Q: What does ML-r2SCAN+rVV10 give for IrO₂(101) on a Nd₂O₂Se(01-11) substrate (remark: this method failed a lab check)?
A: The interface separation energy is 1.5 J m⁻².